Surrogate-model predictions

rhombohedral Ba2PCl(0001)/monoclinic Y2SiO5(11-1)
functional: ML-predicted r2SCAN+rVV10
work of separation: 0.68 J m⁻²

hexagonal AuSn(10-10)/rhombohedral PdCoO2(01-15)
functional: ML-predicted r2SCAN+rVV10
work of separation: 2.11 J m⁻²